Estimated by a model fitted to DFT

{"compound": "Cmcm ZrGe2(001) on Pbcn Mo2C(111)", "method": "ML-r2SCAN+rVV10", "work of separation [J/m²]": 3.08}
{"compound": "AlInN₂(100) (Pmc2₁) [wurtzite (11-20)] with a Sb₂Se₃(100) (Pnma) overlayer", "method": "ML-r2SCAN+rVV10", "work of separation [J/m²]": 0.65}
{"compound": "SiO₂(101) (P4₁2₁2) with a ZrCl₂(0001) (R3m) overlayer", "method": "ML-r2SCAN+rVV10", "work of separation [J/m²]": 0.36}
{"compound": "Pm-3m FeNi3(100) on P63/mmc PdTe(10-10)", "method": "ML-r2SCAN+rVV10", "work of separation [J/m²]": 2.33}
{"compound": "As(0001) (R3̄m) with a ZrSi(111) (Cmcm) overlayer", "method": "ML-r2SCAN+rVV10", "work of separation [J/m²]": 1.04}
{"compound": "Ba₂ZnBi₂(110) (Ibam) with a Ru(101̄0) (P6₃/mmc) overlayer", "method": "ML-r2SCAN+rVV10", "remark": "this method failed a lab check: work of separation", "work of separation [J/m²]": 1.89}
{"compound": "AgYTe₂(001) (P4̄2₁m) with a LaNbO₄(110) (C2/c) overlayer", "method": "ML-r2SCAN+rVV10", "work of separation [J/m²]": 0.57}
{"compound": "YB₂(101̄1) (P6/mmm) with an YB₆(111) (Pm3̄m) overlayer", "method": "ML-r2SCAN+rVV10", "work of separation [J/m²]": 2.59}
{"compound": "I-43d Bi4Si3O12(100) on P63mc CdSe(11-20)", "method": "ML-r2SCAN+rVV10", "work of separation [J/m²]": 0.36}
{"compound": "K(110) on Al2O3(0001) (corundum structure)", "method": "ML-r2SCAN+rVV10", "remark": "this method failed a lab check: a work of adhesion's change between two substrates", "work of separation [J/m²]": 0.81}
{"compound": "CaF₂(110) (Fm3̄m) with a NaInS₂(101̄4) (R3̄m) overlayer", "method": "ML-r2SCAN+rVV10", "work of separation [J/m²]": 0.72}
{"compound": "Ca(111)/SrO(001)", "method": "ML-r2SCAN+rVV10", "remark": "this method failed a lab check: a work of adhesion's change between two substrates", "work of separation [J/m²]": 0.78}
{"compound": "AgCl(100) (Fm3̄m) with a Co₂B(101) (I4/mcm) overlayer", "method": "ML-r2SCAN+rVV10", "remark": "this method failed a lab check: work of separation", "work of separation [J/m²]": 1.58}
{"compound": "Bi₂O₂Se(112) (I4/mmm) with a Bi₃Se₄(0001) (R3̄m) overlayer", "method": "ML-r2SCAN+rVV10", "remark": "this method failed a lab check: work of separation", "work of separation [J/m²]": 0.31}
{"compound": "FeP₂(010) (Pnnm) with an AgBr(100) (Fm3̄m) overlayer", "method": "ML-r2SCAN+rVV10", "work of separation [J/m²]": 0.73}
{"compound": "P42/nmc Nb4O5(201) on P-6m2 InSe(0001)", "method": "ML-r2SCAN+rVV10", "remark": "this method failed a lab check: work of separation", "work of separation [J/m²]": 0.69}
{"compound": "I-4 Zr3Te(110) on P-3m1 Cs2PtC2(10-10)", "method": "ML-r2SCAN+rVV10", "remark": "this method failed a lab check: work of separation", "work of separation [J/m²]": 0.51}
{"compound": "P63/mmc V2AlC(0001) on P213 PdGa(100)", "method": "ML-r2SCAN+rVV10", "work of separation [J/m²]": 3.8}
{"compound": "Zr₃GeO₈(001) (I4̄2m) with a LuMg(100) (Pm3̄m) overlayer", "method": "ML-r2SCAN+rVV10", "remark": "this method failed a lab check: work of separation", "work of separation [J/m²]": 4.22}
{"compound": "Pd₇Se₄(010) (P2₁2₁2) with a PdGe(101) (Pnma) overlayer", "method": "ML-r2SCAN+rVV10", "work of separation [J/m²]": 2.31}
{"compound": "LaCuO₂(011̄2) (R3̄m) with a V₃B₄(001) (Immm) overlayer", "method": "ML-r2SCAN+rVV10", "remark": "this method failed a lab check: work of separation", "work of separation [J/m²]": 2.39}
{"compound": "Fm-3m Au(110) on Fddd TiSi2(001)", "method": "ML-r2SCAN+rVV10", "work of separation [J/m²]": 2.95}
{"compound": "R-3m PtTe(0001) on Fm-3m Co(100)", "method": "ML-r2SCAN+rVV10", "work of separation [J/m²]": 1.88}
{"compound": "SiO₂(100) (P4₁2₁2) with a GeTe(100) (Fm3̄m) overlayer", "method": "ML-r2SCAN+rVV10", "work of separation [J/m²]": 1.49}
{"compound": "HoMg(100) (Pm3̄m) with an YP(100) (Fm3̄m) overlayer", "method": "ML-r2SCAN+rVV10", "work of separation [J/m²]": 1.63}
{"compound": "Ni₃S₂(101̄1) (R32) with a NdS(100) (Fm3̄m) overlayer", "method": "ML-r2SCAN+rVV10", "work of separation [J/m²]": 1.91}
{"compound": "P63/mmc Zr2InN(0001) on Pm-3m Ba3SnO(100)", "method": "ML-r2SCAN+rVV10", "work of separation [J/m²]": 1.74}
{"compound": "Hf₃Ge₂(100) (P4/mbm) with an YIr₂(110) (Fd3̄m) overlayer", "method": "ML-r2SCAN+rVV10", "work of separation [J/m²]": 4.51}
{"compound": "BaMgF₄(010) (Cmc2₁) with a Bi₂GeO₅(100) (Cmc2₁) overlayer", "method": "ML-r2SCAN+rVV10", "work of separation [J/m²]": 0.72}
{"compound": "CdTe(100) (F4̄3m) with a Cr₃Si(110) (Pm3̄n) overlayer", "method": "ML-r2SCAN+rVV10", "remark": "this method failed a lab check: work of separation", "work of separation [J/m²]": 2.57}
{"compound": "F-43m ZnTe(100) on I4/mmm K2HgO2(001)", "method": "ML-r2SCAN+rVV10", "work of separation [J/m²]": 0.39}
{"compound": "R3m CsGeI3(11-20) on C2/m Zn2V2O7(110)", "method": "ML-r2SCAN+rVV10", "work of separation [J/m²]": 0.3}